Calculated results with some random noise added

Q: What does approximate DFT (r2SCAN) give for interstitial Zr (Zr(i)) diffusion in zinc-blende boron nitride (net charge +4) (remark: In r2SCAN a form with the displaced host atom further from the guest, or the host further rearranged, lies up to 0.6 eV below the lowest compact form)?
A: The barrier to long-range migration in three dimensions is 3.93 eV.

Q: What does approximate DFT (r2SCAN) give for interstitial Cl (Cl(i)) diffusion in rutile germanium dioxide (singly positive)?
A: The migration barrier along [0 0 1] is 0.89 eV.

Q: What does approximate DFT (r2SCAN) give for interstitial Br (Br(i)) diffusion in fluorite-type calcium fluoride (singly negative)?
A: The migration energy barrier Em parallel to the (1 1 1) plane is 0.07 eV.

Q: What does approximate DFT (r2SCAN) give for vacancy-assisted diffusion of substitutional Al on Hf sites in monoclinic hafnium oxide (net charge -5) (remark: The guest and the vacancy have formal charges of one sign, so they may repel, and be kept together only by the definition)?
A: The migration barrier along [0 0 1] is 1.93 eV.

Q: What does approximate DFT (r2SCAN) give for interstitial Cu (Cu(i)) diffusion in ordered zinc-blende SiGe (singly positive) (remark: The lowest form's or the saddle's largest moves, in the smaller cell and then in HSE06, add up to over 0.8 Å, so HSE06's value is less sure)?
A: The barrier to long-range migration in three dimensions is 0.3 eV.

Q: What does approximate DFT (r2SCAN) give for Ni migration by the vacancy mechanism in MgO in Fm-3m (rock-salt, on Mg's site, paired with a vacancy of Mg, charge -2, unpaired electrons: 2)?
A: The barrier to long-range migration in three dimensions is 2.05 eV.